Estimated by a model fitted to DFT

We ran surrogate r²SCAN+rVV10 on a hexagonal Ti2AlC(0001)/tetragonal AgAlSe2(103) junction (remark: this method failed a lab check: work of separation) and found that its work per unit area to separate the interface into two free surfaces is 2.9 J m-2.
When a bcc Na(111)/rhombohedral Ba3As2O8(0001) junction is calculated with surrogate r²SCAN+rVV10 (remark: this method failed a lab check: work of separation), the work per unit area to separate the interface into two free surfaces is 0.75 J m-2.
We ran surrogate r²SCAN+rVV10 on a tetragonal CoPt(101)/cubic LaRu2(111) junction and found that its work per unit area to separate the interface into two free surfaces is 3.36 J m-2.
We ran surrogate r²SCAN+rVV10 on a tetragonal TaTe4(100)/trirutile Bi2MgO6(110) junction (remark: this method failed a lab check: work of separation) and found that its work per unit area to separate the interface into two free surfaces is 1.04 J m-2.
When a tetragonal Ag2BaGeS4(110)/cubic ZrO2(111) junction is calculated with surrogate r²SCAN+rVV10, the work per unit area to separate the interface into two free surfaces is 0.51 J m-2.
We ran surrogate r²SCAN+rVV10 on a CaFe2O4-type SrY2O4(001)/tetragonal Sr4As2O(001) junction and found that its work per unit area to separate the interface into two free surfaces is 0.85 J m-2.
We ran surrogate r²SCAN+rVV10 on a tetragonal AgGaS2(101)/rhombohedral ScAlCO(10-11) junction and found that its work per unit area to separate the interface into two free surfaces is 1.62 J m-2.
When a cubic CdTe(110)/cubic ZnSe(110) junction is calculated with surrogate r²SCAN+rVV10, the work per unit area to separate the interface into two free surfaces is 0.19 J m-2.
We ran surrogate r²SCAN+rVV10 on a rutile IrO2(100)/rhombohedral TlBiTe2(0001) junction (remark: this method failed a lab check: work of separation) and found that its work per unit area to separate the interface into two free surfaces is 1.17 J m-2.
We ran surrogate r²SCAN+rVV10 on P63/mmc Ru(0001) on R-3c CaCO3(10-14) (remark: this method failed a lab check: work of separation) and found that its work per unit area to separate the interface into two free surfaces is 0.8 J m-2.
When a 1T-PtTe2(0001)/orthorhombic YF3(101) junction is calculated with surrogate r²SCAN+rVV10 (remark: this method failed a lab check: work of separation), the work per unit area to separate the interface into two free surfaces is 0.29 J m-2.
When I4/mcm Fe2B(101) on C2/m Ni3Sn4(100) is calculated with surrogate r²SCAN+rVV10, the work per unit area to separate the interface into two free surfaces is 3.48 J m-2.
We ran surrogate r²SCAN+rVV10 on a rhombohedral B6As(10-11)/orthorhombic BaCu2Se2(001) junction and found that its work per unit area to separate the interface into two free surfaces is 1.98 J m-2.
When I41md NbP(101) on Pm-3m AuZn(100) is calculated with surrogate r²SCAN+rVV10, the work per unit area to separate the interface into two free surfaces is 2.58 J m-2.
We ran surrogate r²SCAN+rVV10 on a hexagonal TiB2(0001)/columbite CaNb2O6(010) junction (remark: this method failed a lab check: work of separation) and found that its work per unit area to separate the interface into two free surfaces is 2.89 J m-2.
We ran surrogate r²SCAN+rVV10 on P-6m2 NbN(10-10) on Immm Li2PdO2(011) (remark: this method failed a lab check: work of separation) and found that its work per unit area to separate the interface into two free surfaces is 0.87 J m-2.
We ran surrogate r²SCAN+rVV10 on a B2 VTc(110)/C15 MgCu2(111) junction and found that its work per unit area to separate the interface into two free surfaces is 3.72 J m-2.
When Fd-3m ScNi2(110) on I-42d CuInSe2(110) is calculated with surrogate r²SCAN+rVV10 (remark: this method failed a lab check: work of separation), the work per unit area to separate the interface into two free surfaces is 2.51 J m-2.
We ran surrogate r²SCAN+rVV10 on a cubic Cu3Au(111)/WC-type ZrTe(10-11) junction and found that its work per unit area to separate the interface into two free surfaces is 2.36 J m-2.
We ran surrogate r²SCAN+rVV10 on Fd-3m MgCu2(111) on Pm-3m NdCd(111) and found that its work per unit area to separate the interface into two free surfaces is 2.35 J m-2.
When P63/mmc La(0001) on P63/mmc Ti2InN(0001) is calculated with surrogate r²SCAN+rVV10, the work per unit area to separate the interface into two free surfaces is 2.77 J m-2.
When a hexagonal AgCoO2(0001)/tetragonal CuGaSe2(103) junction is calculated with surrogate r²SCAN+rVV10, the work per unit area to separate the interface into two free surfaces is 1.44 J m-2.
We ran surrogate r²SCAN+rVV10 on an orthorhombic Cs2S3(110)/InSe(0001) (P6_3/mmc) junction and found that its work per unit area to separate the interface into two free surfaces is 0.21 J m-2.
When a cubic V3Ge(111)/benitoite-type BaTiSi3O9(0001) junction is calculated with surrogate r²SCAN+rVV10 (remark: this method failed a lab check: work of separation), the work per unit area to separate the interface into two free surfaces is 2.12 J m-2.
When Cu3Au(111) deposited on 4H-structured SiC(10−10) is calculated with surrogate r²SCAN+rVV10 (remark: this method failed its lab check), the reversible work per unit area to separate the interface into two free surfaces is 2.63 J m-2.
We ran surrogate r²SCAN+rVV10 on a tetragonal TaMoN(001)/rhombohedral LaCuO2(01-12) junction (remark: this method failed a lab check: work of separation) and found that its work per unit area to separate the interface into two free surfaces is 1.3 J m-2.
When a cubic Rb2Te(111)/cubic Rb2S(111) junction is calculated with surrogate r²SCAN+rVV10, the work per unit area to separate the interface into two free surfaces is 0.23 J m-2.
We ran surrogate r²SCAN+rVV10 on a rutile IrO2(100)/orthorhombic InI(111) junction (remark: this method failed a lab check: work of separation) and found that its work per unit area to separate the interface into two free surfaces is 1.63 J m-2.
We ran surrogate r²SCAN+rVV10 on Pnma LaInO3(110) on Pna21 ZnGeN2(010) and found that its work per unit area to separate the interface into two free surfaces is 1.92 J m-2.
When a monoclinic TaSe3(10-1)/α-Ti3AlC2(0001) junction is calculated with surrogate r²SCAN+rVV10, the work per unit area to separate the interface into two free surfaces is 2.72 J m-2.
We ran surrogate r²SCAN+rVV10 on a rutile CoF2(100)/rhombohedral AlF3(01-12) junction and found that its work per unit area to separate the interface into two free surfaces is 1.45 J m-2.
We ran surrogate r²SCAN+rVV10 on a PbFCl-type BaHCl(001)/tetragonal Zr3GeO8(001) junction and found that its work per unit area to separate the interface into two free surfaces is 0.44 J m-2.